Formula; Theory; Remark; VBO (first layer − the second layer) [eV]
Cd0.25Mg0.75S0.3125Se0.6875/Zn0.375Cd0.625Se0.9375Te0.0625 heterojunction on InP(110); ML-HSE06 with spin–orbit coupling; this method failed a lab check; -0.89
AlGaN (Al fraction 0.1875)/Mg0.3125Cd0.25Zn0.4375O heterojunction on GaN(0001); ML-HSE06 with spin–orbit coupling; this method failed a lab check; -0.02